{"formula": "PdBe", "sg": "Pm-3m", "xc": "ML-DFT-r2SCAN", "ΔEf [eV atom⁻¹]": -0.56}
{"formula": "Be2MnF6", "sg": "C2/c", "case": "(010) facet, from the bulk band edges", "xc": "ML-DFT-HSE06", "ionisation energy [eV]": 8.39}
{"formula": "Ni3Si4Zn", "sg": "I4/mmm", "xc": "ML-DFT-PBEsol", "room-temperature resistivity [μΩ-cm]": 12.4}
{"formula": "β-In0.25Ga1.75O3/β-Al0.25In0.25Ga1.5O3 heterostructure, (001) orientation, at the in-plane lattice constant of β-In0.5Ga1.5O3", "xc": "an ML model of a dielectric-dependent hybrid+SOC", "remark": "this method failed a lab check", "valence band offset of β-In0.25Ga1.75O3 with respect to β-Al0.25In0.25Ga1.5O3 [eV]": -0.02}
{"formula": "a-Ge24S76", "xc": "ML-DFT-HSE06", "remark": "a learned potential made the glass", "predicted energy gap excluding band tails [eV]": 3.19}
{"formula": "ScIr2Ga3", "sg": "Cmcm", "case": "(010) facet", "xc": "an ML model of the study of adsorption in HSE06 (starting from r2SCAN's structures)", "ΔE_ads(H2O) at the HSE06 level [eV]": -0.65}
{"formula": "AlSn2Bi", "sg": "Pmm2", "case": "(121) surface", "xc": "ML-DFT-r2SCAN", "energy of adsorption of OOH (r²SCAN meta-GGA) [eV]": 2.73}
{"formula": "a-BaO-HfO2-TiO2 (42 mol% HfO2 and 5 mol% TiO2, balance BaO)", "xc": "ML-DFT-r2SCAN", "remark": "a learned potential made the glass", "dielectric constant κ (static)": 15.2}
{"formula": "a-As36Nb8S14Se42", "xc": "ML-r2SCAN with HSE06's shift", "remark": "a learned potential made the glass; this method failed a lab check", "predicted band gap energy by the Tauc method [eV]": 1.45}
{"formula": "La3Fe3Cu12Pt5", "sg": "P3221", "xc": "ML-DFT-r2SCAN", "predicted energy gap [eV]": 0.00}
{"formula": "Na4P2Se6", "sg": "C2/m", "case": "Ga_i defect", "xc": "an ML model of the study of a defect (r2SCAN+rVV10, against HSE06's band edges)", "remark": "further charges may be stable", "defect formation energy at mid-gap under the most favorable growth conditions [eV]": 2.20}
{"formula": "Al0.9In0.1O1.29N0.14 deposited on Ge", "xc": "ML-r2SCAN with hybrid band edges", "remark": "a learned potential made the glass; this method failed a lab check", "electron tunneling barrier [eV]": 1.74}